Output of a DFT surrogate for materials that may not exist:

| formula | symmetry | functional | conduction spin splitting coefficient α [eV Å] |
|---|---|---|---|
| CsRbBr2 | Cmcm | ML-r2SCAN + spin-orbit coupling | 0.0000 |